Within ML-r²SCAN with HSE06's shift, amorphous La42Zr32Si26 oxide (remark: a learned potential made the glass; this method failed a lab check) is found to have an estimated Tauc optical gap of 5.5 eV.

Mg8Al12CrMoO32 (space group I-4, No. 82) was studied in ML-r2SCAN (remark: without LO-TO splitting), where its ω_max(Γ) equals 898 1/cm.

A native oxygen interstitial in Zn4SrO5 (space group I4/m, No. 87) was studied in ML-HSE06 (remark: further charges may be stable), where its (+1/0) charge transition level above the VBM equals 0.4 eV.

Within ML-r²SCAN+rVV10, a-Si₀.₄₂Na₀.₂₁Y₀.₂₁Al₀.₁₆Ox (remark: a learned potential made the glass) is found to have a density ρ of 3.1 g/cm³.

Cs2Hg2ZrSe4S (space group C2/m, No. 12) was studied in ML-HSE06, where its estimated E_g equals 1.8 eV.

an In7Pt6Au7(001) slab (space group P4, No. 75) was studied in ML-r2SCAN, where its ΔE_ads(H2O) at the r²SCAN level equals -0.5 eV.

YAgP2S6 (space group P-31c, No. 163) was studied in ML-r²SCAN+rVV10, where its effective mass of electrons equals 1.6 mₑ.

Sc2GeTe4 (space group Amm2, No. 38) was studied in ML-r²SCAN+rVV10, where its directionally averaged lattice thermal conductivity κ_l at 300 K for a monoisotopic composition (Peierls–Boltzmann equation, r2SCAN) equals 1.7 W/m-K.

ML phosphorene on a thallium (0001) electrode was studied in ML-r²SCAN+rVV10 with HSE06 band edges (remark: this method failed a lab check), where its φ_Bn equals 0.3 eV.

glassy W0.79H0.13N0.08 (2.341 g/cc) was studied in ML-r²SCAN+rVV10 (remark: a learned potential made the glass), where its elastic modulus equals 264 GPa.

a NbAl4V3O15(10-1) slab (space group P21, No. 4) was studied in ML-r2SCAN, where its VBM depth below vacuum equals 5.7 eV.

An oxygen vacancy in K2BaO2 (space group P-3m1, No. 164) was studied in ML-r²SCAN with HSE06 band edges (remark: further charges may be stable), where its (+1/0) charge transition level above the VBM equals 3.3 eV.